Na4Au2BiGa in Amm2, orthorhombic; ML-r2SCAN + SOC; linear spin-splitting coefficient of the conduction band: 0.4175 eV Å
Cd4CaZr5O15 in P4/mmm, tetragonal; ML-r2SCAN + SOC; linear spin-splitting coefficient of the conduction band: 0.0000 eV Å
C13H13IO4S in P-1; ML-r2SCAN + SOC; linear spin-splitting coefficient of the conduction band: 0.0000 eV Å
SnTe2S4 in P21/c, monoclinic; ML-r2SCAN + SOC; linear spin-splitting coefficient of the conduction band: 0.0000 eV Å
LaSb3O9 in C2/m, monoclinic; ML-r2SCAN + SOC; linear spin-splitting coefficient of the conduction band: 0.0000 eV Å
C12H15ClO3 in P-1, triclinic; ML-r2SCAN + SOC; linear spin-splitting coefficient of the conduction band: 0.0000 eV Å
KMoO2F3 in Imma, orthorhombic; ML-r2SCAN + SOC; linear spin-splitting coefficient of the conduction band: 0.0000 eV Å
BaZn2SnSe2S2 in P-1, triclinic; ML-r2SCAN + SOC; linear spin-splitting coefficient of the conduction band: 0.0000 eV Å